ML-DFT-r2SCAN gives Sr2PtAuSb4 [Amm2] a sunlight absorbed by an opaque piece of 46 %.

ML-DFT-r2SCAN gives the Sc-Ti-Fe compound ScTi7Fe8 [No. 221] a sunlight absorbed by an opaque piece of 44 %.

ML-DFT-r2SCAN gives the Hf-Pd-Zn compound HfPd6Zn5 [No. 65] a sunlight absorbed by an opaque piece of 40 %.

ML-r²SCAN+rVV10 gives Ge6MoWSe12 [No. 13] a sunlight absorbed by an opaque piece of 65 %.

ML-DFT-r2SCAN predicts that Ta3Mo3C [I4/mmm] has a sunlight absorbed by an opaque piece of 40 %.

ML-DFT-r2SCAN gives the Ir-Pt-In-Al compound Ir2PtInAl4 [No. 194] a sunlight absorbed by an opaque piece of 43 %.

ML-DFT-r2SCAN gives ScSGe2 [No. 139] a sunlight absorbed by an opaque piece of 40 %.

ML-DFT-r2SCAN gives Sr6Al12Co2Cu3Ir11 [No. 115] a sunlight absorbed by an opaque piece of 39 %.

ML-DFT-r2SCAN predicts that scandium gallium germanide (ScGaGe2) [No. 123] has a sunlight absorbed by an opaque piece of 23 %.

ML-DFT-r2SCAN predicts that the Ca-Zn-Al compound CaZn5Al2 [No. 71] has a sunlight absorbed by an opaque piece of 33 %.

ML-DFT-r2SCAN gives the Mn-Ni-Mo-Rh compound MnNi10MoRh12 [No. 148] a sunlight absorbed by an opaque piece of 26 %.

ML-DFT-r2SCAN gives La2Pt4GaAs3 [P21/m] a sunlight absorbed by an opaque piece of 48 %.

ML-DFT-r2SCAN predicts that cerium zirconium nickel carbide (Ce7Zr11Ni7C22) [No. 187] has a sunlight absorbed by an opaque piece of 50 %.

ML-r²SCAN+rVV10 predicts that the Ca-In-Bi compound Ca2In2Bi3 [No. 10] has a sunlight absorbed by an opaque piece of 47 %.

ML-DFT-r2SCAN predicts that the Ca-Ba-Pt compound CaBa2Pt2 [No. 127] has a sunlight absorbed by an opaque piece of 54 %.

ML-DFT-r2SCAN gives Zr4Sn3SiTe4 [No. 111] a sunlight absorbed by an opaque piece of 53 %.